Machine-learning estimates, not calculations

crystal & method & remark & work of separation [J/m²] \\
\hline
cubic Cu$_{3}$Au (111) deposited on cubic niobium (110) & estimated r²SCAN+rVV10 & - & 3.69 \\
tetragonal CaGeN$_{2}$ (001) deposited on orthorhombic Bi$_{2}$TeO$_{5}$ (100) & estimated r²SCAN+rVV10 & - & 1.31 \\
rhombohedral neodymium aluminate (10-14) deposited on monoclinic zirconium triselenide (001) & estimated r²SCAN+rVV10 & - & 0.52 \\
titanium disilicide (010) (Cmcm) deposited on tetragonal magnesium antimonate (001) & estimated r²SCAN+rVV10 & this method failed a lab check: work of separation & 3.95 \\
W5Si3-structured pentatungsten trisilicide (101)/nickel (001) interface & estimated r²SCAN+rVV10 & this method has passed no lab check, and failed one on pairs that react & 4.62 \\
hexagonal osmium (0001) deposited on orthorhombic barium iodide (101) & estimated r²SCAN+rVV10 & this method failed a lab check: work of separation & 0.71 \\
orthorhombic CaTi$_{2}$O$_{4}$ (010) deposited on rhombohedral CuRhO$_{2}$ (10-14) & estimated r²SCAN+rVV10 & this method failed a lab check: work of separation & 3.24 \\
orthorhombic strontium hafnate (010) deposited on cubic lithium zinc phosphide (110) & estimated r²SCAN+rVV10 & - & 1.09 \\
cubic tin telluride (111) deposited on cubic zinc sulfide (111)B & estimated r²SCAN+rVV10 & - & 0.61 \\
rhombohedral iridium trifluoride (10-11) deposited on cubic strontium selenide (100) & estimated r²SCAN+rVV10 & - & 1.52 \\
tetragonal Zr$_{5}$Te$_{4}$ (100) deposited on tetragonal Hf$_{3}$Ge$_{2}$ (100) & estimated r²SCAN+rVV10 & - & 1.36 \\
rhombohedral molybdenum disulfide (0001) deposited on rhombohedral boron subarsenide (01-12) & estimated r²SCAN+rVV10 & - & 1.11 \\
Fm-3m YSe(100) on P-3m1 CaMg2Bi2(0001) & estimated r²SCAN+rVV10 & this method failed a lab check: work of separation & 0.74 \\
P63/mcm Zr5Al3C(10-11) on Fm-3m CsF(110) & estimated r²SCAN+rVV10 & this method failed a lab check: work of separation & 1 \\
P4/nmm SnO(001) on P41212 MgAs4(101) & estimated r²SCAN+rVV10 & - & 0.35 \\
trigonal platinum ditelluride (0001) deposited on rhombohedral barium hexafluorogermanate (11-20) & estimated r²SCAN+rVV10 & this method failed a lab check: work of separation & 0.21 \\
Pm-3m HfIr3(110) on P63/mmc PtSn(10-11) & estimated r²SCAN+rVV10 & - & 3.73 \\
Pbam Ru5Si3(100) on Fd-3m ScNi2(111) & estimated r²SCAN+rVV10 & - & 4.6 \\
tetragonal Ti$_{5}$Te$_{4}$ (110) deposited on trigonal titanium disulfide (0001) & estimated r²SCAN+rVV10 & this method failed a lab check: work of separation & 0.72 \\
rhombohedral Bi$_{3}$Se$_{4}$ (0001) deposited on cubic ruthenium ditelluride (111) & estimated r²SCAN+rVV10 & this method failed a lab check: work of separation & 0.97 \\
cubic ZrRu (100) deposited on cubic cadmium oxide (100) & estimated r²SCAN+rVV10 & this method failed a lab check: work of separation & 3.64 \\
cubic zinc chromite (110) deposited on orthorhombic barium magnesium fluoride (010) & estimated r²SCAN+rVV10 & - & 0.89 \\
Cu(001) on TaN-ended TaN(0001) (ε-TaN structure) & estimated r²SCAN+rVV10 & this method has passed no lab check, and failed one on pairs that react & 2.31 \\
cubic tantalum (100) deposited on monoclinic SrBi$_{2}$O$_{4}$ (100) & estimated r²SCAN+rVV10 & this method failed a lab check: work of separation & 2.07 \\